formula  symmetry  functional  vacuum work function [eV]
(001)-oriented K<sub>2</sub>Li<sub>4</sub>Cu<sub>4</sub>Te<sub>3</sub>Se<sub>3</sub> surface  #24  ML-DFT (r2SCAN)  2.16
(001)-oriented ordered Hf<sub>0.5</sub>Ti<sub>0.5</sub>Te<sub>2</sub> surface  #10  ML-r2SCAN+rVV10  5.03